Machine-learning estimates, not calculations

Calculations on Zr5Ge3(0001) on CdBr2(0001) [4H polytype] with ML-r2SCAN+rVV10 (remark: this method failed a lab check: work of separation) yield an ideal work of separation (W_sep) of 0.98 J/m2.
Calculations on I41/amd YSi2(001) on I-42d CaGeN2(001) with ML-r2SCAN+rVV10 (remark: this method failed a lab check: work of separation) yield an ideal work of separation (W_sep) of 2.06 J/m2.
Calculations on Ir3Si(001) on Dy(0001) with ML-r2SCAN+rVV10 yield an ideal work of separation (W_sep) of 4.86 J/m2.
With ML-r2SCAN+rVV10, we obtain for P4/nmm HfSiS(001) on Fm-3m ZrB12(100) an ideal work of separation (W_sep) of 0.77 J/m2.
Calculations on R-3m Bi3Se4(0001) on Pmn21 Cu3PSe4(010) with ML-r2SCAN+rVV10 (remark: this method failed a lab check: work of separation) yield an ideal work of separation (W_sep) of 0.26 J/m2.
Calculations on La(111) on B-ended NbB2(0001) (aluminium diboride structure) with ML-r2SCAN+rVV10 (remark: this method has passed no lab check, and failed one on pairs that react) yield a separation work of 4.02 J/m2.
With ML-r2SCAN+rVV10, we obtain for Cmcm TiSi2(010) on P63/mmc MnSb(10-10) an ideal work of separation (W_sep) of 2.09 J/m2.
With ML-r2SCAN+rVV10, we obtain for R-3m SnSb2Te4(0001) on P-6m2 GaSe(0001) an ideal work of separation (W_sep) of 0.21 J/m2.
Calculations on Ga(100) on Sb(01-15) with ML-r2SCAN+rVV10 yield an ideal work of separation (W_sep) of 0.7 J/m2.
Calculations on t-HfO2(001) on BaCu2O2(001) with ML-r2SCAN+rVV10 yield an ideal work of separation (W_sep) of 0.98 J/m2.
With ML-r2SCAN+rVV10, we obtain for NbIr(101) on TiSi2(010) [Cmcm] an ideal work of separation (W_sep) of 4.48 J/m2.
Calculations on IrGe(001) on PaN(100) with ML-r2SCAN+rVV10 yield an ideal work of separation (W_sep) of 2.77 J/m2.
Calculations on ZrGe(001) on PtGe(011) with ML-r2SCAN+rVV10 yield an ideal work of separation (W_sep) of 1.95 J/m2.
With ML-r2SCAN+rVV10, we obtain for Fddd TiSi2(010) on Fm-3m CoSi2(111) an ideal work of separation (W_sep) of 2.72 J/m2.
Calculations on Ba2MgWO6(100) on SrSnO3(010) with ML-r2SCAN+rVV10 yield an ideal work of separation (W_sep) of 2.82 J/m2.
With ML-r2SCAN+rVV10, we obtain for Mo(110) on MgSiAs2(001) (remark: this method failed a lab check: work of separation) an ideal work of separation (W_sep) of 3.12 J/m2.
Calculations on YGe3(001) on TiB2(0001) with ML-r2SCAN+rVV10 yield an ideal work of separation (W_sep) of 3.81 J/m2.
With ML-r2SCAN+rVV10, we obtain for Fm-3m GeTe(111) on R-3m RbSmSe2(0001) an ideal work of separation (W_sep) of 0.47 J/m2.
With ML-r2SCAN+rVV10, we obtain for P6/mmm ThIr5(10-10) on P63/mmc Lu(10-10) an ideal work of separation (W_sep) of 5.51 J/m2.
Calculations on Fm-3m ErAs(100) on Pm-3m HfIr3(111) with ML-r2SCAN+rVV10 yield an ideal work of separation (W_sep) of 2.8 J/m2.
Calculations on CuMnAs(001) on Li(100) with ML-r2SCAN+rVV10 yield an ideal work of separation (W_sep) of 2.06 J/m2.
With ML-r2SCAN+rVV10, we obtain for Fm-3m CaS(100) on Pbam PbZrO3(001) an ideal work of separation (W_sep) of 1.65 J/m2.
With ML-r2SCAN+rVV10, we obtain for Sb2Te(0001) on Pd3B(001) an ideal work of separation (W_sep) of 1.47 J/m2.
With ML-r2SCAN+rVV10, we obtain for LuRh2(110) on Hf3Ge(100) an ideal work of separation (W_sep) of 4.59 J/m2.